# A fitted model's guesses for real and hypothetical materials (not first-principles results)

When Zn0.3125Cd0.6875Se/Zn0.1875Mg0.8125Se on In0.9375Ga0.0625P(001) is calculated with ML-HSE06+SOC (remark: this method failed a lab check), the hole barrier from the first layer into the second is 0.74 eV.
When amorphous Si28.7Mg9.6Sc1.6O41.5N18.6 is calculated with ML-DFT (r2SCAN) (remark: a learned potential made the glass), the estimated gap with tail states is 3.32 eV.
When the (112) face of Au1 Mg7 (I4/mmm) is calculated with ML-DFT (r2SCAN), the work function is 3.75 eV.
We ran ML-DFT (r2SCAN) on Ac1 Al2 La15 N18 (P2_13) and found that its static permittivity is 60.7.